ML-DFT (PBEsol) predicts that Co2Be3Al (space group No. 123) has a predicted E_g of 0.00 eV.